Machine-learning estimates for known or invented materials (not calculations)

crystal  theory  remark  result
amorphous Ge33S52W15  ML-r²SCAN+rVV10  a learned potential made the glass  E_form -0.3 eV atom⁻¹
bct In(001) on a tetragonal PrOBr(001) substrate  ML-r²SCAN+rVV10 with HSE06 band edges  this method failed a lab check; 4f levels left out  barrier height ΦBn 1.6 eV